Output of a DFT surrogate for real and hypothetical materials:

With ML-r2SCAN meta-GGA, we obtain for Ru4Ir4Fe3Zn4Nb (space group Pm) a universal anisotropy index of 0.52.